Learned estimates of DFT results for real and hypothetical materials:

ML-HSE06 + SOC run on GaAsP (P fraction 0.625)/InP heterojunction on a (001) GaAs substrate finished: estimated energy gap of the second layer = 1.43 eV